Machine-learning estimates, not calculations

Calculations on dimolybdenum nitride (001) on a silicon diselenide (010) substrate with ML-predicted r2SCAN+rVV10 (remark: this method failed a lab check: work of separation) yield a work of interfacial separation of 1.78 J m-2.